# Values estimated by a neural network for possibly hypothetical materials (not first-principles results)

We ran ML-DFT (r2SCAN) on Si0.98Y0.02O1.28N0.47 glass (remark: a learned potential made the glass) and found that its predicted band gap including tail states is 3.7 eV.

We ran ML-r²SCAN+rVV10 on lanthanum ytterbium scandium telluride (La2Yb2Sc10Te7) in P4/mmm, #123 and found that its plasma energy is 2.2 eV.

We ran ML-r²SCAN with HSE06's shift on La2O3-doped Nb2O5 glass (3 mol% La2O3) (remark: a learned potential made the glass; this method failed a lab check) and found that its predicted Tauc band gap is 4.1 eV.

We ran ML-DFT (r2SCAN) on barium yttrium oxide (Ba3Y4O9) in P6322, #182 and found that its hole mass is 4 m0.